The numbers that follow are not calculations or measurements: all are machine-learned estimates of what the specified method would give. Some random noise has been added.

The solute segregation energy (energy with the dopant at its preferred interface site less that with it in the semiconductor) obtained with estimated r2SCAN for the Mn interstitial at the interface between RhGa and Si(001) (remark: an idealized interface) is -2.09 eV.
Evaluating the pair binding energy (neutral charge states, negative if unbound) for the Se_Mo substitutional defect next to Se at a site normally held by Mo in monolayer MoTe2 with estimated HSE06 gives 1.0 eV.
This section concerns the Sb_Si substitutional defect at the interface of Cr3Ga on Si(001) (remark: an idealized interface), whose interfacial segregation energy in estimated r2SCAN is about -0.9 eV.
The estimated HSE06 functional places the complex binding energy (sum of the two neutral formation energies minus that of the neutral pair) for an empty Ge lattice site with the Hf_Ge substitutional defect as its nearest neighbour in germanium at 2.4 eV.
Turning to Pd(001) on corundum-type Al2O3(11-20) with S at a dose of 8.4e14 cm^-2 between them (remark: not checked against measurements), the estimated r2SCAN impurity-modified work of separation amounts to 0.3 J/m2.
With exchange and correlation described by estimated HSE06, the neutral-pair binding energy for a substitutional H atom directly beside the Nb-on-Ge substitution in Ge (Fd-3m) is 2.36 eV.
The binding energy (drop in energy from two distant neutral defects to one neutral pair) obtained with estimated HSE06 for an interstitial Ni atom and Al on the Ge sublattice on neighbouring sites in germanium is 1.3 eV.
The predicted trap binding energy (last interstitial only, all species neutral, positive if trapped) for germanium containing interstitial Nb attached to a vacancy whose nearest neighbours include two B, using estimated HSE06, is 4.5 eV.
With the estimated HSE06 functional, the neutral-pair binding energy for the Cr_i defect and the Ni_i defect on neighbouring sites in SiGe, ordered as zinc blende (the real alloy is random) works out to 1.0 eV.
Our estimated HSE06 estimate of the pair binding energy (energy of the isolated neutral defects minus that of the neutral pair) for As at a site normally held by S immediately neighbouring one Cr atom adsorbed on the sheet in monolayer MoS2 is 1.8 eV.
Note on the vacancy-centred PZn3V cluster in Ge (Fd-3m): vacancy-dopant cluster binding energy (amount by which the neutral cluster lies below all its isolated neutral parts) with estimated HSE06 is 4.5 eV.
The pair dissociation energy (energy needed to split the neutral pair into isolated neutral defects) obtained with estimated HSE06 for SiGe (F-43m) containing F on the Si sublattice and a single Fe atom replacing Ge as nearest neighbours is 1.9 eV.
For a system consisting of Os(0001) deposited over Cl impurities at 1.0e15 cm⁻² on B-ended aluminium diboride-type ScB2(0001) (remark: not checked against measurements), the estimated r2SCAN relaxed separation work (lower of the values for leaving the impurity on the film or on the substrate) is 0.67 J/m2.
